Learned estimates of DFT results for materials that may not exist.

ML-r2SCAN gives Pr3UO6F3 [P63/m] (at 300 K) an isotopically pure lattice thermal conductivity of 2.51 W/(m K).
ML-r2SCAN+rVV10 predicts that Ba2Sc2Se5 [C2/c] (at 300 K) has an isotopically pure lattice thermal conductivity of 1.15 W/(m K).
ML-r2SCAN+rVV10 predicts that Al6As4Te3 [Cc] has a mean lattice thermal conductivity with one isotope of each element at 300 K by the Boltzmann equation in r2SCAN of 11.0 W/(m K).
ML-r2SCAN+U predicts that Cs4Cr4NiPd3F24 [P1] (at 300 K) has an isotopically pure lattice thermal conductivity of 0.82 W/(m K).